Approximate values from a learned model (not first-principles results):

[ML-r²SCAN+rVV10] ZnAl2O4(110) on ferroelectric orthorhombic ZrO2(110) (remark: this method failed a lab check): W_sep = 2.67 J/m²
[ML-r²SCAN+rVV10] AlGaN2(010) [wurtzite (10-10)] on Y3Al5O12(110) (remark: this method failed a lab check): W_sep = 2.05 J/m²
[ML-r²SCAN+rVV10] P4/n SrBr2(100) on R-3m RbSmS2(10-14) (remark: this method failed a lab check): W_sep = 0.47 J/m²
[ML-r²SCAN+rVV10] TiB(001) on BaCu2Se2(001) (remark: this method failed a lab check): W_sep = 2.86 J/m²
[ML-r²SCAN+rVV10] Ta(100) on SrTiO3(110) (remark: this method failed a lab check): W_sep = 2.24 J/m²
[ML-r²SCAN+rVV10] Fm-3m ScAs(100) on Fm-3m LaS(100) (remark: this method failed a lab check): W_sep = 1.21 J/m²
[ML-r²SCAN+rVV10] In(110) on Ba3As2O8(0001), fit 2 (remark: this method failed a lab check): W_sep = 0.37 J/m²
[ML-r²SCAN+rVV10] HfB12(110) on Si(110) (remark: this method failed a lab check): W_sep = 3.31 J/m²
[ML-r²SCAN+rVV10] P21/c Ba2TiO4(001) on P4/nmm NdOCl(001) (remark: this method failed a lab check): W_sep = 0.35 J/m²
[ML-r²SCAN+rVV10] FeB(210) on FeBO3(0001) (remark: this method failed a lab check): W_sep = 1.25 J/m²
[ML-r²SCAN+rVV10] Li2AgSb(110) on monoclinic BiVO4(11-1) (remark: this method failed a lab check): W_sep = 1.03 J/m²
[ML-r²SCAN+rVV10] Bi2Te2S(0001) on Ti3AlC2(0001) (remark: this method failed a lab check): W_sep = 2.45 J/m²
[ML-r²SCAN+rVV10] CoAl(110) on Nb3B4(001) (remark: this method failed a lab check): W_sep = 4.07 J/m²
[ML-r²SCAN+rVV10] Tm2O2S(01-11) on PbS(110) (remark: this method failed a lab check): W_sep = 0.53 J/m²
[ML-r²SCAN+rVV10] Co2MnSn(100) on K2Se3(010) (remark: this method failed a lab check): W_sep = 2.15 J/m²
[ML-r²SCAN+rVV10] Ag2SiS3(10-1) on SrNiF6(11-20) (remark: this method failed a lab check): W_sep = 0.61 J/m²